Rough figures, taken from calculations and perturbed at random.

[approximate r²SCAN+rVV10 with HSE06 band edges] The conduction band offset E_c(BiTaO4) − E_c(AlN) for BiTaO4(010) (Pnna)/AlN(11-20) (P63mc) is -2.48 eV.
For a pair made of phosphorus on the silicon site and a vacant nitrogen site (P_Si–Va_N) in beta-N4Si3 (P63/m, No. 176) (remark: P_Si–v_N can rearrange into a lower defect), we find the approximate HSE06 E_bind (positive if bound) for neutral pair from neutral constituents to be about 5.11 eV.
System: a pair made of chlorine on the oxygen site and tantalum on the zirconium site (Cl_O–Ta_Zr) in monoclinic O2Zr; functional: approximate PBE0; E_bind (positive if bound) for Cl_O[+] + Ta_Zr[+] -> (Cl_O-Ta_Zr)[2+]: -0.4 eV.
With the approximate HSE06 functional, the E_bind (positive if bound) for neutral pair from neutral constituents for Sb on Si's site next to interstitial O in zinc-blende SiGe (F-43m, an ordered alloy) works out to 0.30 eV.
With exchange and correlation described by approximate r²SCAN+rVV10 with HSE06 band edges, the conduction band offset E_c(WSeTe) − E_c(MoTe2) for 1L-WSeTe/1L-MoTe2 is 0.82 eV.
Going by approximate HSE06, the E_bind (positive if bound) for neutral pair from neutral constituents for a pair made of carbon on the aluminum site and an interstitial hydrogen atom (C_Al–H_i) in α-Al2O3 should be 5.3 eV.
Applied to oxygen-vacancy-assisted migration of oxygen-site fluorine in monoclinic O2Zr (3+ charge state) (remark: The guest and the vacancy have formal charges of one sign, so they may repel, and be kept together only by the definition), approximate HSE06 gives the maximum E_saddle among steps that move the dopant as 0.8 eV.
We consider a pair made of boron on the aluminum site and carbon on the nitrogen site (B_Al–C_N) in wurtzite AlN (P63mc, No. 186), for which the approximate HSE06 E_bind (positive if bound) for E_F at the CBM is about 0.7 eV.
Note on a pair made of an aluminum substitutional and the vacancy (Al_C–Va_C) in C (Fd-3m, No. 227): donor level (0/+) above E_v with approximate HSE06 is about 0.55 eV.
In this work, the maximum E_saddle among steps that move the dopant for Cl migration by the vacancy mechanism in SnO2 (P42/mnm, rutile, on O's site, paired with a vacancy of O, charge +3) at the approximate HSE06 level is about 0.9 eV.
Estimated E_bind (positive if bound) for Nb_Ti[+] + Va_Ti[0] -> (Nb_Ti-Va_Ti)[+] for a pair made of niobium on the titanium site and a vacant titanium site (Nb_Ti–Va_Ti) in rutile O2Ti (P42/mnm, No. 136) (remark: sensitive to the host's soft mode; the host may rearrange around Nb_Ti–v_Ti(+1); the host may rearrange around v_Ti(0)) (approximate r²SCAN): 0.4 eV.
